ML-r2SCAN+U+rVV10 gives As1 Cl5 Cs2 O1 (I4mm) an effective mass of electrons in the (001) plane of 0.73 m0.

ML-r2SCAN gives Ag1 As1 Co1 S3 (P4₃22) an effective mass of electrons in the (001) plane of 2.55 m0.